Machine-learning estimates, not calculations

Within estimated DFT-HSE06, the S_O-Lu_Zr associate in monoclinic zirconium oxide [P2_1/c] is found to have an E_bind (Lu_Zr′ + S_O•••••• -> (Lu_Zr-S_O)•••••, positive = bound) of 1.48 eV.